# Predictions of a model fitted to DFT (not calculations)

SrCa2Sc2IrO12 (space group Pm), Ir migration by the interstitial mechanism, path: the easiest; ML-r2SCAN on a learned potential's paths; activation barrier for hopping: 1.19 eV
Fd-3m MgSc2S4(110) on Fm-3m HfO2(111); ML-r2SCAN+rVV10 (remark: this method failed a lab check); work of separation: 0.83 J/m2
rhombohedral Hf7Nb3CuNi20Ir (space group R-3m); ML-r²SCAN; plasma frequency ωp: 2.15 eV
glassy Si–C (88 at.% Si and 12 at.% C, density 2.297 g/cm³); ML-r2SCAN+rVV10 (remark: a learned potential made the glass); Young's modulus: 124 GPa
crystalline Nb3TaN4/a-HfO2 interface, with 7 O/nm² at the interface; ML-r²SCAN (remark: a learned potential made the glass); unrelaxed W_sep: 4.19 J/m2
P42/mnm MgF2(100) on I-42m Ag2ZnSnS4(001); ML-r2SCAN+rVV10 with HSE06 band edges; Ev(MgF2) - Ev(Ag2ZnSnS4): -6.17 eV
La5Ce2Zn2B5O20 (space group P312); ML-r2SCAN+U+rVV10; mh*: 43 m0
WMnNi2B2 (space group P21/m); ML-r²SCAN; modulus of elasticity in shear: 144 GPa